Rough figures, taken from calculations and perturbed at random

approximate HSE06 gives the complex formed by interstitial F and Si incorporated on the Hf sublattice (F_i–Si_Hf) in m-HfO2 (remark: the host may rearrange around Si_Hf–F_i(0); Si_Hf–F_i can rearrange into a lower defect) an ε(0/-) − Ev of 1.27 eV.
approximate HSE06 gives the complex formed by N incorporated on the Te sublattice and Al incorporated on the Zn sublattice (NTe–AlZn) in ZnTe a complex binding energy for neutral defects (isolated defects minus complex) of 2.71 eV.
approximate HSE06 gives the complex formed by interstitial F and Mo incorporated on the In sublattice (F_i–Mo_In) in bixbyite In2O3 in #206 (remark: F_i can rearrange into a lower defect) a complex binding energy for (Mo_In-F_i)⁺ formed from Mo_In²⁺ + F_i⁻ (isolated defects minus complex) of 0.69 eV.
approximate HSE06 predicts that the complex formed by La incorporated on the Hf sublattice and Al incorporated on the Si sublattice (LaHf–AlSi) in HfSiO4 in #141 (remark: Al_Si–La_Hf can rearrange into a lower defect) has a complex binding energy for (Al_Si-La_Hf)⁰ formed from Al_Si⁰ + La_Hf⁰ (isolated defects minus complex) of 0.63 eV.
approximate HSE06 predicts that N on C's site next to N on C's site in 4H-SiC in P63mc has a complex binding energy for EF = Ev + Eg/2 (isolated defects minus complex) of -0.66 eV.
approximate HSE06 predicts that the complex formed by interstitial H and Zn incorporated on the Ga sublattice (H_i–Zn_Ga) in GaAs has a complex binding energy for n-type limit, EF = Ec (isolated defects minus complex) of -0.17 eV.
approximate r²SCAN gives Ag migration by the interstitial mechanism in ZrO2 in P21/c (monoclinic, charge +2, unpaired electrons: 1) an energy barrier for three-dimensional migration of 2.71 eV.
approximate HSE06 gives the complex formed by O incorporated on the As sublattice and O incorporated on the As sublattice (OAs–OAs) in AlAs a complex binding energy for p-type limit, EF = Ev (isolated defects minus complex) of -0.02 eV.
approximate r²SCAN gives diffusion of interstitial Pd in corundum Al2O3 in #167 (q = 0) a migration energy barrier Em parallel to the (0 0 1) plane of 1.67 eV.
approximate r²SCAN gives vacancy-assisted diffusion of substitutional Ti on Cu sites in Cu an energy barrier for three-dimensional migration of 0.89 eV.